Neither calculated nor measured, every value below is a machine-learned model's estimate of what the named method would find. Some random noise has been added.

ML-predicted r2SCAN segregation energy (minimum dopant energy over interface sites minus its energy within the semiconductor) for a single P atom replacing Si placed at the MgGa2-on-Si(111) interface (remark: an idealized interface): about -1.0 eV.
If ML-predicted r2SCAN is used for the Re (hcp)/Si(001) heterointerface hosting the Sc_i defect (remark: an idealized interface), the resulting interfacial segregation energy is -3.19 eV.
Checked the ML-predicted HSE06 pair binding energy for an extra Ta atom between lattice sites immediately neighbouring a single Cr interstitial in wurtzite BeO (remark: all defects neutral) and got 0.5 eV.
The short answer is that the ML-predicted r2SCAN segregation energy (final minus initial energy as the dopant leaves the semiconductor interior for the best interface site) for a single Ge atom replacing Si in the interfacial region of Pt2Ga3 (relaxed from COD 7221119)/Si(111) (remark: an idealized interface) is about 0.17 eV.
